Estimated by a model fitted to DFT

Within ML-DFT-HSE06, the complex formed by a substitutional rhenium impurity at the silicon site and a substitutional germanium impurity at the silicon site in quartz (SiO2) (P3221) is found to have an Eb (EF = Ev + Eg/2, > 0 is attractive) of 0.05 eV.
Bi migration by the interstitial mechanism in ZrSiO4 (I41/amd) (zircon-type, charge +1) was studied in ML-predicted DFT-r2SCAN, where its migration barrier equals 0.34 eV.
Within ML-predicted DFT-r2SCAN, migration of the La(Zn)–V(Zn) pair in ZnTe (zinc telluride) (q=-1) is found to have a migration barrier of 1.66 eV.
Within estimated DFT-HSE06, Mg on C's site next to interstitial O in 4H-SiC (P63mc) (remark: shallow levels aren't counted) is found to have a (3+/2+) defect level above the top of the valence band of 0.01 eV.
Within ML-predicted DFT-HSE06, the complex formed by potassium at an interstitial site and a substitutional rhenium impurity at the zinc site in ZnO (zinc oxide) (remark: shallow levels aren't counted) is found to have a (2+/+) defect level above the top of the valence band of 2.47 eV.
The complex formed by a substitutional yttrium impurity at the aluminum site and a substitutional tungsten impurity at the lanthanum site in rhombohedral perovskite LaAlO3 was studied in surrogate DFT-HSE06, where its Eb (W(La) (q = +3) + Y(Al) (q = 0) ⇌ (W(La)-Y(Al)) (q = +3), > 0 is attractive) equals 0.37 eV.
Migration of the S(O)–V(O) pair in Al2O3 (aluminum oxide) (C2/m) (θ-phase, q=-2) was studied in ML-predicted DFT-r2SCAN, where its migration barrier equals 4.59 eV.
Within surrogate DFT-HSE06, the complex formed by a substitutional selenium atom and a substitutional antimony atom in Si is found to have an Eb (Sb(Si) (q = +1) + Se(Si) (q = 0) + e⁻ ⇌ (Sb(Si)-Se(Si)) (q = 0), > 0 is attractive) of 0.78 eV.
Within ML-estimated DFT-HSE06, Li on Hf's site next to interstitial H in monoclinic HfO2 (P21/c) (remark: shallow levels aren't counted) is found to have a (0/2-) defect level above the top of the valence band of 1.48 eV.
The complex formed by beryllium at an interstitial site and a substitutional platinum atom in Ge was studied in ML-predicted DFT-HSE06 (remark: shallow levels aren't counted), where its (+/0) defect level above the top of the valence band equals 0.07 eV.
The complex formed by a substitutional beryllium impurity at the tungsten site and a substitutional arsenic impurity at the tungsten site in 2H-WSe2 was studied in surrogate DFT-HSE06, where its Eb (As(W) (q = -1) + Be(W) (q = -1) ⇌ (As(W)-Be(W)) (q = -2), > 0 is attractive) equals 0.21 eV.
The complex formed by a substitutional magnesium impurity at the zinc site and a substitutional arsenic impurity at the oxygen site in InGaZnO4 (indium gallium zinc oxide) (P2/m) (an ordered alloy) was studied in ML-DFT-HSE06, where its Eb (As(O) (q = -1) + Mg(Zn) (q = 0) ⇌ (As(O)-Mg(Zn)) (q = -1), > 0 is attractive) equals -0.18 eV.
Tantalum hopping between interstitial positions in Si2N2O (Cmc21) (orthorhombic, q=+1) was studied in estimated DFT-HSE06, where its migration barrier equals 0.9 eV.
Within surrogate DFT-HSE06, the complex formed by cobalt at an interstitial site and a substitutional magnesium impurity at the tin site in rutile SnO2 is found to have an Eb (neutral defects, > 0 is attractive) of 5.36 eV.
Within ML-predicted DFT-HSE06, Ti migration by the interstitial mechanism in ZnSe (F-43m) (zinc-blende, charge +1) is found to have a migration barrier of 1.3 eV.
Within surrogate DFT-HSE06, Al on Si's site next to Mg on Ge's site in zinc-blende SiGe (F-43m) (an ordered alloy) is found to have an Eb (Al(Si) (q = -1) + Mg(Ge) (q = -2) ⇌ (Al(Si)-Mg(Ge)) (q = -3), > 0 is attractive) of -1.06 eV.
Within ML-estimated DFT-r2SCAN, Se migration by the vacancy mechanism in Ta (Im-3m) (bcc, on Ta's site, paired with a vacancy of Ta) is found to have a migration barrier of 1.11 eV.
Within ML-estimated DFT-HSE06, the complex formed by a substitutional phosphorus impurity at the oxygen site and a substitutional fluorine impurity at the oxygen site in α-BeO is found to have an Eb (F(O) (q = +1) + P(O) (q = +3) ⇌ (F(O)-P(O)) (q = +4), > 0 is attractive) of -1.05 eV.
Within estimated DFT-HSE06, Cd on Hf's site next to Mg on Hf's site in HfZrO4 (Pc) (an ordered alloy) (remark: shallow levels aren't counted) is found to have a (-/2-) defect level above the top of the valence band of 1.31 eV.
The complex formed by a vacancy on the nitrogen sublattice and a substitutional magnesium impurity at the gallium site in GaN (gallium nitride) was studied in ML-DFT-HSE06 (remark: shallow levels aren't counted), where its (2+/0) defect level above the top of the valence band equals 0.77 eV.
Tin hopping between interstitial positions in CdTe (cadmium telluride) (q=+2) was studied in ML-estimated DFT-r2SCAN, where its migration barrier equals 0.89 eV.
The complex formed by a substitutional tellurium impurity at the oxygen site and a substitutional magnesium impurity at the silicon site in zircon-type HfSiO4 was studied in surrogate DFT-HSE06 (remark: shallow levels aren't counted), where its (3+/2+) defect level below the bottom of the conduction band equals 6.19 eV.
Within ML-estimated DFT-HSE06, the complex formed by carbon at an interstitial site and a substitutional lutetium impurity at the copper site in Cu2O (copper oxide) (Pn-3m) (remark: shallow levels aren't counted) is found to have a (+/0) defect level below the bottom of the conduction band of 1.5 eV.
Within estimated DFT-HSE06, the complex formed by a substitutional titanium impurity at the magnesium site and a substitutional beryllium impurity at the magnesium site in MgO (magnesium oxide) (remark: shallow levels aren't counted) is found to have a (2+/+) defect level above the top of the valence band of 3.22 eV.
Within ML-DFT-r2SCAN, palladium hopping between interstitial positions in GaAs (gallium arsenide) (q=+1) is found to have a migration barrier of 0.24 eV.
Within surrogate DFT-HSE06, the complex formed by a vacancy on the oxygen sublattice and a substitutional sulfur impurity at the oxygen site in alpha-quartz GeO2 (P3121) (remark: shallow levels aren't counted) is found to have a (2+/0) defect level above the top of the valence band of 2.66 eV.
Within ML-predicted DFT-HSE06, I on S's site next to interstitial H in 2H-WS2 (P63/mmc) (remark: shallow levels aren't counted) is found to have a (2+/0) defect level above the top of the valence band of 0.48 eV.
Within estimated DFT-HSE06, the complex formed by a substitutional phosphorus impurity at the oxygen site and a substitutional carbon impurity at the oxygen site in cubic Y2O3 (Ia-3) (remark: shallow levels aren't counted) is found to have a (8+/5+) defect level above the top of the valence band of 0.83 eV.
Within ML-predicted DFT-HSE06, the complex formed by a substitutional fluorine impurity at the oxygen site and a substitutional boron impurity at the lanthanum site in hexagonal La2O3 is found to have an Eb (B(La) (q = 0) + F(O) (q = +1) ⇌ (B(La)-F(O)) (q = +1), > 0 is attractive) of 0.46 eV.
Within ML-predicted DFT-HSE06, the complex formed by fluorine at an interstitial site and a substitutional nitrogen impurity at the phosphorus site in InP (indium phosphide) is found to have an Eb (neutral defects, > 0 is attractive) of 0.45 eV.
The complex formed by nitrogen at an interstitial site and a substitutional zinc impurity at the gallium site in GaP (gallium phosphide) was studied in ML-DFT-HSE06 (remark: shallow levels aren't counted), where its (-/2-) defect level above the top of the valence band equals 1.62 eV.
Within surrogate DFT-HSE06, the complex formed by copper at an interstitial site and a substitutional beryllium impurity at the aluminum site in AlAs (aluminum arsenide) is found to have an Eb (Be(Al) (q = -1) + Cu(i) (q = +1) ⇌ (Be(Al)-Cu(i)) (q = 0), > 0 is attractive) of 0.67 eV.